Estimates, from a fitted model

Columns: ML-estimated elastic stiffness c_12 [GPa]; ML-estimated enthalpy of formation [eV/atom]; ML-estimated atomic volume Ω [Å³ per atom]
SrCl2O6 = 18, -0.87, 15.37
ZrMo2Se8 = 18, -0.62, 24.9
Mo0.5Ru0.5 = 210, -0.01, 14.47
InAuTm = 59, -0.79, 21.7
Fe2HoP2C = 100, -0.76, 13.00
Sm2Eu4O9 = 74, -3.58, 15.32
PdCr2TiC2 = 140, -0.39, 11.01
CaK0.04F1.96 (Fm-3m) = 42, -4.22, 13.81
PtFe2Mg = 120, -0.28, 14.20
Os0.91Pt0.09 = 230, -0.01, 14.10
Ni2O = 140, -0.62, 10.00
Co2TmB2N = 150, -0.81, 10.32
Al3Ge = 54, -0.06, 17.67
Cu0.96Au0.04 = 120, -0.01, 11.99
MgAs = 37, -0.59, 21.7